Estimates, from a fitted model

Columns: ML-estimated bulk modulus [GPa]; ML-estimated enthalpy of formation from the elements [eV per atom]; ML-estimated modulus of rigidity [GPa]
NaNi$_4$Pt$_{12}$ | 227 -0.08 79
Zr$_{0.9}$Sc$_{0.1}$ (P6/mmm) | 87 -0.09 40.3
MnFe2 | 135 -0.02 81
CuF$_4$Rb$_2$ | 35.2 -2.57 16.3
CaCr$_4$Sb$_{12}$ | 69 -0.19 37.6
Ga0.96Cu0.04 | 64 -0.05 30.2
Ta2AlGe | 188 -0.34 87
Fe$_3$P$_{0.7}$S$_{0.3}$ | 155 -0.31 61
Co5Si0.4Ge2.6 | 185 -0.24 76
Ba$_{0.97}$La$_{0.03}$ | 9.5 -0.02 5.6
Cl$_{11}$In$_5$ | 16.7 -1.21 7.0
LaHo3S6 (P21/m) | 76 -2.38 34.8
CCa$_4$N$_6$Y$_2$ | 89 -1.26 40.5
K2BaO2 | 40.1 -1.94 20.0
ScBr3 | 15.5 -1.99 10.0
ZnGa$_{1.97}$Cr$_{0.03}$O$_4$ | 198 -2.18 82